Surrogate-model predictions

formula & functional & remark & result \\
\hline
trigonal tantalum hemicarbide (01$\bar{1}$1)/hexagonal beryllium(10$\bar{1}$1) interface & ML-estimated r2SCAN+rVV10 & - & work of interfacial separation 3.64 J/m^2 \\
cubic gallium arsenide (110)/tetragonal thorium oxyselenide (001) interface & ML-estimated r2SCAN+rVV10 & - & work of interfacial separation 0.24 J/m^2 \\
hexagonal hafnium(10$\bar{1}$1)/tetragonal molybdenum dioxide (101) interface & ML-estimated r2SCAN+rVV10 & - & work of interfacial separation 4.17 J/m^2 \\
tetragonal Mo$_3$B$_2$(110)/bcc chromium(110) interface & ML-estimated r2SCAN+rVV10 & - & work of interfacial separation 5.08 J/m^2 \\
hexagonal cobalt(10$\bar{1}$0)/γ′-Cu$_3$Al(100) interface & ML-estimated r2SCAN+rVV10 & - & work of interfacial separation 3.44 J/m^2 \\
I41md TaAs(001) on Pnma Nb2C(100) & ML-estimated r2SCAN+rVV10 & - & work of interfacial separation 3.6 J/m^2 \\
P63/mmc TaS2(0001) on Pm-3m HfIr3(100) & ML-estimated r2SCAN+rVV10 & - & work of interfacial separation 2.81 J/m^2 \\
orthorhombic SrGa$_2$Te$_4$(110)/tetragonal yttrium phosphate (100) interface & ML-estimated r2SCAN+rVV10 & - & work of interfacial separation 0.6 J/m^2 \\
bcc tungsten(110)/cubic YZn(100) interface & ML-estimated r2SCAN+rVV10 & - & work of interfacial separation 3.83 J/m^2 \\
tetragonal Rb$_2$CaH$_4$(001)/cubic rubidium bromide (100) interface & ML-estimated r2SCAN+rVV10 & - & work of interfacial separation 0.19 J/m^2 \\
Pmmn TaNi3(010) on Fm-3m BaF2(110) & ML-estimated r2SCAN+rVV10 & this method failed a lab check: work of separation & work of interfacial separation 1.22 J/m^2 \\
orthorhombic hafnium disilicide (010)/cubic lanthanum tristannide (100) interface & ML-estimated r2SCAN+rVV10 & - & work of interfacial separation 2.48 J/m^2 \\
cubic TbHg(100)/delafossite cuprous chromite (1$\bar{1}$02) interface & ML-estimated r2SCAN+rVV10 & this method failed a lab check: work of separation & work of interfacial separation 2.45 J/m^2 \\
cubic TiIr$_3$(100)/hexagonal niobium gallium carbide (0001) interface & ML-estimated r2SCAN+rVV10 & - & work of interfacial separation 6.5 J/m^2 \\
P6322 Ni3N(10-11) on Fm-3m LaH2(110) & ML-estimated r2SCAN+rVV10 & - & work of interfacial separation 2.65 J/m^2 \\
CuAu(101) coating on lithium metasilicate (100) & ML-estimated r2SCAN+rVV10 & this method failed a lab check: a work of adhesion's change between two substrates & work of separation (WoS) 0.49 J/m^2 \\